A fitted model's guesses

With ML-r2SCAN+rVV10, we obtain for amorphous AlZrHfO<sub>x</sub>N<sub>y</sub> (Al:Zr:Hf = 49:36:15, O:N = 72:28) (remark: a learned potential made the glass) a ⟨CN_cation⟩ of 5.26.
With ML-r2SCAN+rVV10, we obtain for amorphous Ta<sub>0.36</sub>Al<sub>0.26</sub>Ti<sub>0.25</sub>Zr<sub>0.13</sub>O<sub>2.05</sub> (remark: a learned potential made the glass) a ⟨CN_cation⟩ of 5.48.
With ML-r2SCAN+rVV10, we obtain for amorphous PTaO<sub>x</sub>N<sub>y</sub> (P:Ta = 61:39, O:N = 82:18) (remark: a learned potential made the glass) a ⟨CN_cation⟩ of 4.55.
Calculations on amorphous Al<sub>0.74</sub>Ti<sub>0.26</sub>O<sub>1.63</sub> with ML-r2SCAN+rVV10 (remark: a learned potential made the glass) yield a ⟨CN_cation⟩ of 4.91.
With ML-r2SCAN+rVV10, we obtain for amorphous Al<sub>0.67</sub>Y<sub>0.15</sub>Si<sub>0.1</sub>Hf<sub>0.08</sub>O<sub>1.59</sub> (remark: a learned potential made the glass) a ⟨CN_cation⟩ of 4.94.
With ML-r2SCAN+rVV10, we obtain for a-Ti–Al–O–N (29.9 at.% Ti, 7.5 at.% Al, 45.7 at.% O and 16.9 at.% N) (remark: a learned potential made the glass) a ⟨CN_cation⟩ of 5.22.
With ML-r2SCAN+rVV10, we obtain for amorphous Si30Mg29Hf27La14 oxide (remark: a learned potential made the glass) a ⟨CN_cation⟩ of 5.30.
With ML-r2SCAN+rVV10, we obtain for amorphous Zn<sub>0.68</sub>La<sub>0.21</sub>W<sub>0.11</sub>O<sub>1.325</sub> (remark: a learned potential made the glass) a ⟨CN_cation⟩ of 4.90.
Calculations on amorphous SiAlO<sub>x</sub>N<sub>y</sub> (Si:Al = 81:19, O:N = 63:37) with ML-r2SCAN+rVV10 (remark: a learned potential made the glass) yield a ⟨CN_cation⟩ of 4.03.
With ML-r2SCAN+rVV10, we obtain for amorphous Zn70Ga27W3 oxide (remark: a learned potential made the glass) a ⟨CN_cation⟩ of 4.27.
With ML-r2SCAN+rVV10, we obtain for amorphous Ge61B31Cr8 oxynitride with 38% N (remark: a learned potential made the glass) a ⟨CN_cation⟩ of 3.89.
Calculations on a-Y2O3–Bi2O3 (61 mol% Y2O3, 39 mol% Bi2O3) with ML-r2SCAN+rVV10 (remark: a learned potential made the glass) yield a ⟨CN_cation⟩ of 5.56.